Estimates, from a fitted model

For each compound: ML-estimated formation enthalpy [eV per atom]; ML-estimated average volume per atom [Å³ per atom]
UBi$_{2}$O$_{6}$ = -2.23 14.74
Na$_{4}$NpS$_{5}$ = -1.43 22.7
Np$_{0.1}$U$_{0.9}$O$_{2}$ = -3.75 13.59
AmCu$_{3}$ = -0.12 16.66
U$_{2}$RuH$_{4}$O$_{10}$ = -2.13 12.19
ThPtO$_{4}$ = -2.40 13.16
UNi$_{5}$ = -0.25 13.20
Np$_{3}$O$_{8}$ = -3.19 14.69